1. Y6Pt2Rh (space group No. 71): ML-DFT (r2SCAN) ε″ (interband, 5 eV) 6.83
2. CsTlTcF6 (space group No. 55): ML-r²SCAN shifted to the HSE06 gap long-wavelength limit of the optical refractive index n_∞ 1.61